{"compound": "Mg4N4Ti", "space_group": "I4/m", "method": "ML-DFT-r2SCAN", "predicted E_gap [eV]": 1.83}
{"compound": "Al0.36Si0.33Sr0.31O1.51 glass", "method": "ML-DFT-r2SCAN", "remark": "a learned potential made the glass", "predicted bandgap with tail states [eV]": 4.23}
{"compound": "tetragonal LuVO4(100) deposited on cubic BaSnO3(110)", "method": "ML-r²SCAN+rVV10", "remark": "this method failed a lab check", "interface separation energy [J/m2]": 1.89}
{"compound": "IrLa5S4", "space_group": "I4/mmm", "method": "ML-DFT-HSE06", "predicted E_gap [eV]": 0.00}